# Machine-learning estimates (not first-principles results)

Co2PtGe [P-62c], Co and Pt on each other's sites, charge: 0
functional: ML-r²SCAN
energy to exchange two nearby atoms: 0.13 eV

CaP [P-62m]
functional: ML-r2SCAN and r2SCAN+rVV10
static dielectric constant: 11.5